Surrogate-model predictions

formula & functional & remark & work of separation [J/m²] \\
\hline
Pmmn Ag3Sn(001) on Pnma Ca2Si(001) & estimated r2SCAN+rVV10 & this method failed a lab check: work of separation & 1.35 \\
Ti (10-10) deposited on TaN (10-10) (P-6m2) & estimated r2SCAN+rVV10 & - & 4.33 \\
Ni (111)/Y2Si2O7 (111) interface & estimated r2SCAN+rVV10 & this method failed a lab check: a work of adhesion's change between two substrates & 1.01 \\
CuAu (101)/Li3PO4 (010) interface & estimated r2SCAN+rVV10 & this method failed a lab check: a work of adhesion's change between two substrates & 0.59 \\
Pd2B (010) deposited on CuMnAs (100) & estimated r2SCAN+rVV10 & - & 2.28 \\
Fm-3m TbAs(100) on Im-3m Ta(110) & estimated r2SCAN+rVV10 & - & 2.63 \\
Cr3C (010) deposited on SrGeTeO6 (11-20) & estimated r2SCAN+rVV10 & this method failed a lab check: work of separation & 3.98 \\
YB4 (100) deposited on MgAu (111) & estimated r2SCAN+rVV10 & - & 2.27 \\
Cu3Sn (100) deposited on AcH2 (111) & estimated r2SCAN+rVV10 & - & 1.61 \\
SnO2 (100) deposited on SrS (100) & estimated r2SCAN+rVV10 & - & 0.69 \\
SrTl (110) deposited on Pt2Si (100) & estimated r2SCAN+rVV10 & - & 2.7 \\
PdCoO2 (0001) deposited on AlGaN2 (100) [wurtzite (11-20)] & estimated r2SCAN+rVV10 & this method failed a lab check: work of separation & 3.49 \\
Au (111)/PdSi (011) interface & estimated r2SCAN+rVV10 & this method has passed no lab check, and failed one on pairs that react & 2.41 \\
Bi2OS2 (001) deposited on perovskite CaSnO3 (010) & estimated r2SCAN+rVV10 & - & 1.28 \\
InN (11-20) deposited on rhombohedral CuAlO2 (01-12) & estimated r2SCAN+rVV10 & - & 1.29 \\
In (001) deposited on YB2 (11-20) & estimated r2SCAN+rVV10 & - & 2.07 \\